Machine-learning estimates, not calculations

{"formula": "NdCd (100)/LaZn5 (0001) junction", "xc": "ML-r2SCAN+rVV10", "work of separation (WoS) [J m⁻²]": 2.5}
{"formula": "Pm-3m YAg(111) on I41/amd Sn(101)", "xc": "ML-r2SCAN+rVV10", "work of separation (WoS) [J m⁻²]": 2.22}
{"formula": "Hf2N2S (0001)/Ca2Pt3O8 (0001) junction", "xc": "ML-r2SCAN+rVV10", "work of separation (WoS) [J m⁻²]": 0.55}
{"formula": "P63/mmc NiSb(10-11) on Pnma NiSi(111)", "xc": "ML-r2SCAN+rVV10", "work of separation (WoS) [J m⁻²]": 2.98}